Compound	Symmetry	Method	Mean electron mass [electron masses]
CaTeF6	R-3	ML-r2SCAN meta-GGA	1.67
Li2CrO4·2H2O	P212121, no. 19	ML-r2SCAN meta-GGA	19.0
Nb3PaK4O12	Im-3m, no. 229	ML-r2SCAN meta-GGA	0.78
Ca8N4S	F-43m, no. 216	ML-r2SCAN+rVV10	1.67
AgSrF3	Pnma, no. 62	ML-r2SCAN meta-GGA	0.58
CoCa5Rb4Te2O12	C2/m, no. 12	ML-r2SCAN+U	0.81
Sr3Sc4Cu3O12	Cm	ML-r2SCAN meta-GGA	7.5
Al2TlNaBr8	R-3, no. 148	ML-r2SCAN+rVV10	0.73
NbLuO4	I41/amd, no. 141	ML-r2SCAN meta-GGA	1.05
WMgYNaO6	P21, no. 4	ML-r2SCAN+U	5.0
Np2Mg3SbI2Br5Cl6	P-1, no. 2	ML-r2SCAN+rVV10, without spin-orbit coupling	13.9
WAg3OS3F	Pca21, no. 29	ML-r2SCAN+rVV10	0.96